Learned estimates of DFT results for possibly hypothetical materials:

Q: What does ML-r²SCAN shifted to the HSE06 gap give for FeCr2SeS3 in Imm2?
A: The RI at 589 nm (along c) is 3.48.

Task: estimate the ML-r²SCAN shifted to the HSE06 gap result for NiSc2HfSeS7 in P2/m.
Answer: RI at 589 nm (along c) 3.30

Task: estimate the ML-r²SCAN+rVV10 shifted to the HSE06 gap result for CrBa2Te4 in Pnma.
Answer: RI at 589 nm (along c) 2.64

Task: estimate the ML-r²SCAN shifted to the HSE06 gap result for NbB3O6 in Pm.
Answer: RI at 589 nm (along c) 1.95

Task: estimate the ML-r²SCAN+U shifted to the HSE06 gap result for ThMgCuO4 in Imma.
Answer: RI at 589 nm (along c) 2.02

Task: estimate the ML-r²SCAN+rVV10 shifted to the HSE06 gap result for GeBi2Se4 in R3m.
Answer: RI at 589 nm (along c) 5.47

Q: What does ML-r²SCAN shifted to the HSE06 gap give for BiS2 in I4/mcm?
A: The RI at 589 nm (along c) is 3.95.

Q: What does ML-r²SCAN shifted to the HSE06 gap give for AgLa3Ca3Se8 in R-3m?
A: The RI at 589 nm (along c) is 2.60.

Q: What does ML-r²SCAN shifted to the HSE06 gap give for CaHfB2O6 in R-3?
A: The RI at 589 nm (along c) is 1.72.

Q: What does ML-r²SCAN+rVV10 shifted to the HSE06 gap give for Fr3NiGe2Br9 in P-3m1?
A: The RI at 589 nm (along c) is 2.54.

Q: What does ML-r²SCAN+rVV10 shifted to the HSE06 gap give for Rb7Al3SnPo6Pb3 in P212121?
A: The RI at 589 nm (along c) is 3.40.

Task: estimate the ML-r²SCAN shifted to the HSE06 gap result for YAsN2O7 in P63/mmc.
Answer: RI at 589 nm (along c) 1.69

Q: What does ML-r²SCAN+U shifted to the HSE06 gap give for Ni6Fe2BaBrO9 in P-3m1?
A: The RI at 589 nm (along c) is 2.42.

Task: estimate the ML-r²SCAN shifted to the HSE06 gap result for Ta3LiO8 in Ibam.
Answer: RI at 589 nm (along c) 2.22

Q: What does ML-r²SCAN+rVV10 shifted to the HSE06 gap give for VMn2S3 in R-3m?
A: The RI at 589 nm (along c) is 3.14.

Task: estimate the ML-r²SCAN+rVV10 shifted to the HSE06 gap result for MoW3Se2N6 in P3m1.
Answer: RI at 589 nm (along c) 3.22